Q: What does ML-r²SCAN give for AlCo$_6$Zn$_5$ (No. 65)?
A: The lowest bare plasma energy over all polarisations is 3.52 eV.